Estimated by a model fitted to DFT

Formula & Symmetry & System & Functional & Migration barrier [eV] \\
\hline
SiC & #216 & $\mathrm{Va_{C}}$-mediated $\mathrm{Co_{C}}$ diffusion, 3C, q = -1 & ML-estimated r2SCAN & 4.96 \\
YOF & #166 & lutetium diffusing interstitially, rhombohedral, q = +3 & surrogate HSE06 & 2.35 \\
GaAs & - & beryllium diffusing interstitially, q = 0 & ML-predicted r2SCAN & 0.87 \\
Y2O3 & Ia-3 & Na migration by the interstitial mechanism, bixbyite, charge +1 & estimated HSE06 & 1.33 \\